Learned estimates of DFT results (not simulated directly):

At the ML-r2SCAN with hybrid band edges level, amorphous Si0.9Hf0.1O2 on Ge7Sn (remark: a learned potential made the glass; this method failed a lab check) shows a conduction band offset (CBO, Si$_{0.9}$Hf$_{0.1}$O$_{2}$ minus Ge$_{7}$Sn) of 4.55 eV.

According to ML-r2SCAN with hybrid band edges, a-GeO$_{2}$ on a GaP substrate (remark: a learned potential made the glass; this method failed a lab check) has a conduction band offset (CBO, GeO$_{2}$ minus GaP) of 0.54 eV.

At the ML-r2SCAN with hybrid band edges level, a-Ti$_{0.6}$Zr$_{0.4}$O$_{2}$ on a 4H-SiC substrate (remark: a learned potential made the glass; this method failed a lab check) shows a conduction band offset (CBO, Ti$_{0.6}$Zr$_{0.4}$O$_{2}$ minus 4H-SiC) of -0.26 eV.

At the ML-r2SCAN with hybrid band edges level, a-Al$_{0.9}$La$_{0.1}$O$_{1.09}$N$_{0.27}$ on a SiGe substrate (remark: a learned potential made the glass; this method failed a lab check) shows a conduction band offset (CBO, Al$_{0.9}$La$_{0.1}$O$_{1.09}$N$_{0.27}$ minus SiGe) of 1.95 eV.

According to ML-r2SCAN with hybrid band edges, a-Al$_{0.9}$Ho$_{0.1}$O$_{0.91}$N$_{0.39}$ on a 4H-SiC substrate (remark: a learned potential made the glass; this method failed a lab check; 4f levels left out) has a conduction band offset (CBO, Al$_{0.9}$Ho$_{0.1}$O$_{0.91}$N$_{0.39}$ minus 4H-SiC) of 0.59 eV.

At the ML-r2SCAN with hybrid band edges level, amorphous Zn0.6Ti0.4O1.4 on 4H-SiC (remark: a learned potential made the glass; this method failed a lab check) shows a conduction band offset (CBO, Zn$_{0.6}$Ti$_{0.4}$O$_{1.4}$ minus 4H-SiC) of -0.21 eV.

At the ML-r2SCAN with hybrid band edges level, a-Nb$_{0.6}$Lu$_{0.4}$O$_{2.1}$ on a GaN substrate (remark: a learned potential made the glass; this method failed a lab check) shows a conduction band offset (CBO, Nb$_{0.6}$Lu$_{0.4}$O$_{2.1}$ minus GaN) of 1.00 eV.

According to ML-r2SCAN with hybrid band edges, a-TaO$_{2.14}$N$_{0.24}$ on an InAs substrate (remark: a learned potential made the glass; this method failed a lab check) has a conduction band offset (CBO, Ta$_{1}$O$_{2.14}$N$_{0.24}$ minus InAs) of 2.39 eV.

At the ML-r2SCAN with hybrid band edges level, a-Ti$_{0.8}$Y$_{0.2}$O$_{1.9}$ on a 1L WSe$_{2}$ substrate (remark: a learned potential made the glass; this method failed a lab check) shows a conduction band offset (CBO, Ti$_{0.8}$Y$_{0.2}$O$_{1.9}$ minus WSe$_{2}$) of 0.09 eV.

According to ML-r2SCAN with hybrid band edges, a-Ga$_{2}$Sr$_{2}$O$_{5}$ on a 4H-SiC substrate (remark: a learned potential made the glass; this method failed a lab check) has a conduction band offset (CBO, Ga$_{2}$Sr$_{2}$O$_{5}$ minus 4H-SiC) of -0.33 eV.

According to ML-r2SCAN with hybrid band edges, a-Lu$_{0.5}$Sr$_{0.5}$O$_{0.91}$N$_{0.23}$ on a GaN substrate (remark: a learned potential made the glass; this method failed a lab check) has a conduction band offset (CBO, Lu$_{0.5}$Sr$_{0.5}$O$_{0.91}$N$_{0.23}$ minus GaN) of 0.85 eV.

According to ML-r2SCAN with hybrid band edges, a-Y$_{2}$Hf$_{2}$O$_{7}$ on a 4H-SiC substrate (remark: a learned potential made the glass; this method failed a lab check) has a conduction band offset (CBO, Y$_{2}$Hf$_{2}$O$_{7}$ minus 4H-SiC) of 0.47 eV.